crystal & space group & case & functional & remark & result \\
\hline
aluminum zinc oxide (Al$_{7}$ZnO$_{6}$) & P6$_{2}$22 & (11$\bar{2}$1) slab & ML-PBEsol & - & work function 3.93 eV \\
Sr4GeSi & Cmmm & (511) surface & ML-r2SCAN & - & work function 2.45 eV \\
thorium zirconium nitride (ThZr$_{3}$N$_{3}$) & P2/m & - & ML-r2SCAN & - & plasma frequency 3.37 eV \\
Pt (001) on B-terminated ZrB$_{2}$ (0001) & - & - & ML-r²SCAN+rVV10 & this method failed a lab check & work of separation 5.13 J/m² \\
HfTiNb$_{2}$O$_{6}$N$_{2}$ & P$\bar{1}$ & - & ML-r2SCAN & - & static dielectric constant 30.4 \\
calcium aluminum oxide (CaAl$_{2}$O$_{4}$) & P2$_{1}$/m & Mg replacing Al & ML-HSE06 & further charges may be stable & transition level above valence band (0/-1) 0.57 eV \\
BiMgO2F & P4mm & - & ML-r2SCAN & - & hole mass 1.52 m_e \\
FeCo6Zn3 & P21 & - & ML-r2SCAN & - & shear modulus 71 GPa \\
a-W–Hf–La–O (13.7 at.% W, 13.4 at.% Hf, 2 at.% La and 70.9 at.% O) & - & - & ML-r²SCAN+rVV10 & a learned potential made the glass & density 6.94 g/cm³ \\
calcium cadmium iodide (Ca$_{13}$Cd$_{2}$I$_{24}$) & P$\bar{3}$ & (10$\bar{1}$1) slab & ML-r²SCAN+U+rVV10 & - & surface energy 0.27 J/m² \\
Pd$_{3}$As$_{3}$Bi$_{4}$(010) slab & Cmcm & - & ML-r2SCAN & - & work function 4.26 eV \\
Ho$_{2}$VO$_{4}$(PO$_{4}$) & I$\bar{4}$m2 & (100) slab & ML-r2SCAN & 4f levels left out & ionization energy 7.53 eV \\
La$_{4}$BiSbNi$_{2}$ & P2/m & - & ML-r²SCAN+rVV10 & - & bulk modulus 58 GPa \\
Ge$_{3}$Ta on top of a-SiO$_{2}$ & - & - & ML-r2SCAN & a learned potential made the glass; this method failed a lab check & effective work function 4.43 eV \\
Sr$_{3}$Cr$_{10}$In$_{3}$Cu$_{6}$S$_{20}$ & I$\bar{4}$2m & - & ML-r2SCAN & - & predicted band gap 0.00 eV \\
Rh$_{2}$Se$_{3}$Tl(11$\bar{2}$0) slab & P$\bar{3}$m1 & - & ML-r2SCAN & - & surface energy 0.70 J/m² \\
intermetallic CaScSn$_{6}$(110) slab & P4/mmm & - & ML-RPBE & - & adsorption energy of CO by RPBE -0.60 eV \\
lanthanum hafnium oxide (La$_{2}$Hf$_{2}$O$_{7}$) & Fd$\bar{3}$m & Zr replacing La & ML-r²SCAN with HSE06 band edges & further charges may be stable & transition level above valence band (+1/0) 4.85 eV \\
Ca4ZnIn2 & I4/mmm & - & ML-r2SCAN & - & predicted band gap 0.00 eV \\
Fr3RbLa4Ti4S16 & P222 & - & ML-HSE06 & - & predicted band gap 2.28 eV \\
intermetallic Ta$_{11}$Ru$_{4}$Ga$_{9}$(131) slab & Cmmm & - & ML-RPBE & - & adsorption energy of OH by RPBE -1.67 eV \\
LaNiRhGe2 & I-4m2 & - & ML-HSE06 & - & predicted band gap 0.00 eV \\
Y$_{2}$Ge$_{2}$O$_{7}$ & Fd$\bar{3}$m & Zr replacing Y & ML-r²SCAN with HSE06 band edges & further charges may be stable & transition level above valence band (0/-1) 5.02 eV \\
C$_{8}$H$_{13}$CdCl$_{2}$N$_{5}$O$_{4}$ & P$\bar{1}$ & - & ML-HSE06 & - & predicted band gap 4.55 eV \\